Within ML-r2SCAN, the (11-20) surface of InZrSe3 in R-3 (from the bulk band edges) is found to have an ionisation energy of 5.38 eV.